These calculated values have been blurred a little, so none is exact

formula  symmetry  system  theory  remark  result
diamond  -  vacancy on the C sublattice next to the C monovacancy  approximate HSE06  -  pair binding energy (v_C(-1) + v_C(0) → v_C–v_C(-1)) 3.8 eV
alpha-Al2O3  R-3c  Mg_Al-Zn_Al pair  approximate HSE06  -  binding energy (positive if they attract) (Mg_Al(-1) + Zn_Al(-1) → Mg_Al–Zn_Al(-2)) -0.8 eV
polar orthorhombic HfO2  Pca21  C_O substitution next to Zr at a Hf site  approximate HSE06  -  location of ε(+3/+1) above the valence band edge 2.86 eV
HfZrO4  Pc  La_Zr-H_i pair, an ordered alloy  approximate HSE06  -  binding energy (positive if they attract) (La_Zr(0) + H_i(+1) → La_Zr–H_i(+1)) -0.38 eV
monoclinic ZrO2  -  Ca at a Zr site next to substitutional La on the Zr sublattice  approximate HSE06  the host may rearrange around Ca_Zr–La_Zr(0); the host may rearrange around Ca_Zr(0)  association energy for Ca_Zr(0) + La_Zr(0) → Ca_Zr–La_Zr(0) 0.6 eV
silicon  -  1NN complex of one Al atom in place of a host Si atom with the Si vacancy  approximate HSE06  -  (0/-1) level measured from the valence band maximum 0.4 eV
rutile SnO2  -  complex of a single Al atom replacing Sn and a single N atom replacing O at nearest-neighbour separation  approximate HSE06  N_O(+4) may not be converged; the host may rearrange around N_O(+4)  fixed-charge binding energy for Al_Sn(0) + N_O(+4) → Al_Sn–N_O(+4) 4.1 eV
4H-SiC  -  F on C's site next to interstitial N  approximate HSE06  F_C–N_i(+2) can rearrange into a lower defect; F_C–N_i can rearrange into a lower defect; N_i can rearrange into a lower defect  stabilization energy of the pair in F_C(+2) + N_i(0) → F_C–N_i(+2) 3.52 eV
InGaZnO4  P2/m  complex of a vacant gallium site and an extra, interstitial hydrogen atom, an ordered alloy  approximate HSE06  the host may rearrange around v_Ga–H_i(0); the host may rearrange around v_Ga(0); v_Ga can rearrange into a lower defect  neutral complex dissociation energy 3.56 eV
β-Ga2O3  -  interstitial Ni atom carrying total charge +2, unpaired electrons: 2  approximate r2SCAN  -  migration energy (along [0 1 0]) 0.52 eV
diamond-cubic Ge  Fd-3m  vacancy on the Ge site beside substitutional In on the Ge sublattice  approximate HSE06  -  E_B (neutral) 1.88 eV
orthorhombic Si2N2O  -  V_O-V_O pair  approximate HSE06  -  complex binding energy, v_O(0) + v_O(0) → v_O–v_O(0) -0.12 eV